ML-r²SCAN+rVV10 gives the hexagonal Tm (10-10)/chalcopyrite CuBS2 (101) interface (remark: this method failed a lab check) an interface separation energy of 2.77 J m-2.

ML-r²SCAN+rVV10 predicts that I41/amd Sn(110) on P-3m1 Ni2In3(01-11), fit 3 (remark: this method failed a lab check) has an interface separation energy of 1.60 J m-2.

ML-r²SCAN+rVV10 predicts that the monoclinic Y2GeO5 (20-1)/tetragonal Ga2AsP (112) [zincblende (110)] interface (remark: this method failed a lab check) has an interface separation energy of 0.93 J m-2.

ML-r²SCAN+rVV10 predicts that the cubic V3Sb (110)/rhombohedral AgScO2 (01-12) interface (remark: this method failed a lab check) has an interface separation energy of 3.22 J m-2.

ML-r²SCAN+rVV10 predicts that the tetragonal InBi (001)/cubic BAs (100) interface, coincidence cell 2 (remark: this method failed a lab check) has an interface separation energy of 0.96 J m-2.

ML-r²SCAN+rVV10 gives the cubic Ir (110)/orthorhombic Ru5Si3 (010) interface (remark: this method failed a lab check) an interface separation energy of 5.53 J m-2.

ML-r²SCAN+rVV10 predicts that the orthorhombic Ag2SO4 (011)/tetragonal Bi2OS2 (001) interface, coincidence cell 2 (remark: this method failed a lab check) has an interface separation energy of 0.66 J m-2.

ML-r²SCAN+rVV10 gives the pyrite-type RuTe2 (110)/cubic NbC (100) interface (remark: this method failed a lab check) an interface separation energy of 1.25 J m-2.

ML-r²SCAN+rVV10 gives the trigonal TiSe2 (0001)/orthorhombic BaNb2O6 (021) interface (remark: this method failed a lab check) an interface separation energy of 0.28 J m-2.

ML-r²SCAN+rVV10 predicts that P21/c Pt5Se4(001) on I4/mmm Sr4As2O(001) (remark: this method failed a lab check) has an interface separation energy of 1.18 J m-2.

ML-r²SCAN+rVV10 predicts that the hexagonal Li3As (0001)/cubic MgAu (110) interface (remark: this method failed a lab check) has an interface separation energy of 0.99 J m-2.

ML-r²SCAN+rVV10 predicts that the cubic NaCl (110)/rhombohedral MgPdF6 (01-12) interface (remark: this method failed a lab check) has an interface separation energy of 0.42 J m-2.